Estimated by a model fitted to DFT

Im-3m K(110) on Pnma Ca2Si(011) | ML-estimated r2SCAN+rVV10 (remark: this method failed a lab check: work of separation) | work of separation W$_{sep}$ 0.5 J/m^2
film of cubic Cr(110) on cubic HfMo$_{2}$(110) | ML-estimated r2SCAN+rVV10 | work of separation W$_{sep}$ 4 J/m^2